Estimates, from a fitted model

Columns: ML-estimated relative permittivity; ML-estimated thermal conductivity [W/(m K)]; ML-estimated band gap [electron volts]; ML-estimated formation enthalpy [eV/atom]
Li2W2S7 9.9, 1.93, 1.90, -0.76
BGeO14P4Rb 5.6, 2.54, 6.48, -2.44
Ba3CaO9V2 15.1, 2.19, 3.38, -3.12
SrZrSi3O9 8.0, 2.52, 6.59, -3.36
Hg0.97Au0.03I 17.2, 0.452, 2.12, -0.30
Ca0.14Sr0.86MnO3 48.9, 2.64, 2.16, -2.57
SrNd2In2O7 21.3, 2.17, 4.18, -2.90
CeSn2O6 17.3, 8.2, 3.10, -2.53
CaTiCrO6 (P-31c) 15.8, 3.57, 2.16, -2.64
Cu0.1Ba0.9O 25.3, 1.20, 2.48, -2.67
Sm2Mn2O7 17.6, 3.93, 1.73, -2.89
Ba2Dy0.9Er0.1NbSm0.018O6.04 40.3, 2.48, 3.80, -3.42
Ba2CuB2H12O12 7.3, 1.53, 3.23, -1.66
KTa0.6Sb0.4O3 31.3, 3.99, 3.79, -2.53
P4Ti(SeO)4 16.2, 2.10, 1.39, -1.17
Cd0.97Zn0.03As2 17.1, 1.93, 1.01, -0.09
ZnGa0.87Al1.13O4 (Fd-3m) 9.1, 8.2, 5.58, -2.69
Ba1.99Sr0.01LaSbO6 20.7, 1.92, 4.22, -2.95
SrGe2Al2O8 7.3, 2.69, 5.65, -2.81
BiNbZn0.0049Cu0.0021V0.006O4.022 52, 1.48, 3.09, -2.21
Na6Mn0.45Cu8.55P8O32 7.6, 2.99, 2.69, -2.05
Sc2Se3 (scandium(III) selenide) 20.0, 2.88, 1.52, -1.91
Sr4GdB3O10 10.7, 1.53, 5.82, -3.25
Yb2Ca2Ge3O11 12.3, 4.17, 4.01, -2.91